{"compound": "Y4PS3", "space_group": "I4/mmm", "method": "ML-r²SCAN+rVV10", "interband ε_2 at 3 eV": 1.70}